Surrogate-model predictions

## BaNbO$_3$ (100)/CuRhO$_2$ (10-14) interface
estimated r²SCAN+rVV10 results
remark: this method failed a lab check: work of separation
work of separation (WoS): 2.7 J m-2

## BP (111)A/CuScO$_2$ (10-10) interface
estimated r²SCAN+rVV10 results
work of separation (WoS): 1.8 J m-2

## AlAsO$_4$ (10-12)/BeS (110) interface
estimated r²SCAN+rVV10 results
work of separation (WoS): 1.6 J m-2

## F-43m SiC(110) on Pnma NdGaO3(100)
estimated r²SCAN+rVV10 results
work of separation (WoS): 3.3 J m-2

## ZrTe (11-20)/Zr$_2$Si (001) interface
estimated r²SCAN+rVV10 results
work of separation (WoS): 2.2 J m-2

## BaTiF$_6$ (11-20)/Rb$_2$HgO$_2$ (101) interface
estimated r²SCAN+rVV10 results
work of separation (WoS): 0.2 J m-2

## Sr$_2$Nb$_5$O$_9$ (001)/V$_3$B$_4$ (112) interface
estimated r²SCAN+rVV10 results
work of separation (WoS): 1.7 J m-2

## Ba$_2$NF (0001)/Rb$_2$HgO$_2$ (001) interface
estimated r²SCAN+rVV10 results
work of separation (WoS): 0.2 J m-2